A fitted model's guesses

Compound; Theory; Remark; Band offset CBM(second layer) − CBM(first layer) [eV]
Al0.4375Ga0.5625As/In0.1875Ga0.8125As on GaAs(001); ML-HSE06 with spin–orbit coupling; this method failed a lab check; -0.56
In0.375Ga0.625As/GaAs0.8125P0.1875 on InP(001); ML-HSE06 with spin–orbit coupling; this method failed a lab check; 0.30
GaAs0.875P0.125/AlP0.5Sb0.5 on ZnSe0.9375Te0.0625(110); ML-HSE06 with spin–orbit coupling; this method failed a lab check; -0.11
In0.9375Ga0.0625As0.875Sb0.125/Al0.125Ga0.875Sb on GaSb(110); ML-HSE06 with spin–orbit coupling; this method failed a lab check; 1.00